Machine-learning estimates for materials that may not exist:

We ran ML-r2SCAN meta-GGA on Cd3Si2Ag6Sb4Se10O3 (R3) (temperature: 300) and found that its mean κ_lat at 300 K with no phonon–isotope scattering (r2SCAN phonon BTE) is 0.33 W/m·K.
When Si_{P} in Rb2Al2B4P9 (P2_1) is calculated with ML-r²SCAN with HSE06 band edges (remark: further charges may be stable), the trap level Et − Ev (0/-) is 0.63 eV.
When the (100) surface of La8Sc5Co7Ni3 (P4/mmm) is calculated with ML-r2SCAN meta-GGA, the E_surf is 0.97 J/m².
When Co3RhIr4 (Pmma) is calculated with ML-r2SCAN meta-GGA, the predicted VBM–CBM gap is 0.00 eV.
When ordered Ta0.5Nb0.5Co3 (Pmm2) is calculated with ML-r2SCAN meta-GGA, the modulus of rigidity is 91 GPa.
When Sc6CuZr (P4/mmm) is calculated with ML-r2SCAN meta-GGA, the formation enthalpy is 0.03 eV/atom.
When Ti3CuN (Cmcm) is calculated with ML-r2SCAN meta-GGA, the predicted VBM–CBM gap is 0.00 eV.
We ran ML-r²SCAN+rVV10 on LiTaS2(0001) surface (P6_3/mmc) and found that its VBM depth below vacuum is 1.89 eV.